Machine-learning estimates for real and hypothetical materials (not calculations)

With ML-r²SCAN, we obtain for monoclinic ScInAl2O6 (P2_1/m) a hole mass of 2.65 m_e.

Calculations on Y3FeO6 (Ia-3) with ML-r²SCAN yield a hole mass of 6.9 m_e.

With ML-r²SCAN+rVV10, we obtain for CaSnNBr3 (C2/c) a hole mass of 2.03 m_e.

Calculations on orthorhombic MnF5 (Pnma) with ML-r²SCAN+U+rVV10 yield a hole mass of 7.9 m_e.

Calculations on rhombohedral RbMnBr2Cl (R-3m) with ML-r²SCAN+U+rVV10 yield a hole mass of 2.85 m_e.

With ML-r²SCAN, we obtain for cubic NbPtAl (F-43m) a hole mass of 0.60 m_e.

Calculations on tetragonal Sr2Ca3CdCl12 (I-4m2) with ML-r²SCAN+rVV10 yield a hole mass of 5.1 m_e.

With ML-r²SCAN+rVV10, we obtain for trigonal C10H8N4S (P3_221) a hole mass of 7.7 m_e.

Calculations on MgMn2MoO6 (Pna21) with ML-r²SCAN+U yield a hole mass of 6.7 m_e.

With ML-r²SCAN+U, we obtain for trigonal CaTiO2Br (P3m1) a hole mass of 12.7 m_e.

With ML-r²SCAN+rVV10, we obtain for orthorhombic SrTe2 (Pnma) a hole mass of 0.42 m_e.

Calculations on rhombohedral Mg15ZnC8 (R-3m) with ML-r²SCAN yield a hole mass of 1.10 m_e.

Calculations on orthorhombic Cs2Sn2O3 (Pnma) with ML-r²SCAN+rVV10 yield a hole mass of 2.36 m_e.

With ML-r²SCAN+rVV10, we obtain for Rb2Na2ZnTe2 (R-3m) a hole mass of 2.89 m_e.

Calculations on triclinic Ra2AlBiCl12O (P-1) with ML-r²SCAN+rVV10 yield a hole mass of 9.7 m_e.

With ML-r²SCAN, we obtain for trigonal ZnAg2CaV2O8 (P-3) a hole mass of 5.0 m_e.

With ML-r²SCAN+rVV10, we obtain for rhombohedral Ba2PI (R-3m) a hole mass of 4.7 m_e.

Calculations on hexagonal La4FeSe3O13 (P6_3) with ML-r²SCAN+U yield a hole mass of 27.1 m_e.

With ML-r²SCAN+rVV10, we obtain for hexagonal Rb2TeBr6 (P6_3/m) a hole mass of 2.09 m_e.

With ML-r²SCAN, we obtain for monoclinic Ba2CuAlF9 (P2_1) a hole mass of 27.6 m_e.

Calculations on monoclinic Sm3NSe3 (C2/m) with ML-r²SCAN+rVV10 yield a hole mass of 0.98 m_e.

With ML-r²SCAN+rVV10, we obtain for monoclinic Cs2KRbTl2Br6 (C2/m) a hole mass of 4.6 m_e.

With ML-r²SCAN, we obtain for monoclinic Li2SeO3 (P2_1/c) a hole mass of 2.96 m_e.

With ML-r²SCAN+rVV10, we obtain for triclinic C7H7NO5Te (P-1) a hole mass of 4.8 m_e.

With ML-r²SCAN, we obtain for monoclinic RbNaUTiN4 (P2/m) a hole mass of 1.47 m_e.

With ML-r²SCAN, we obtain for rhombohedral BaCaGaF7 (R3m) a hole mass of 12.4 m_e.

With ML-HSE06 with spin-orbit coupling where it matters, averaged at 300 K, over all directions, we obtain for rhombohedral Ba3Sr2Te5 (R-3c) a mean hole mass in HSE06 of 0.64 mₑ.

With ML-r²SCAN, we obtain for monoclinic MgMnSrS4 (C2/c) a hole mass of 1.09 m_e.

With ML-r²SCAN+U+rVV10, we obtain for ZnFe2I2Br6 (P-3) a hole mass of 3.4 m_e.

Calculations on tetragonal LuYNb2O8 (I-4m2) with ML-r²SCAN yield a hole mass of 3.09 m_e.

With ML-r²SCAN, we obtain for cubic Sm3Sb5O12 (I-43m) a hole mass of 6.6 m_e.

With ML-r²SCAN+rVV10, we obtain for tetragonal NaK3Cl4 (I-42m) a hole mass of 4.0 m_e.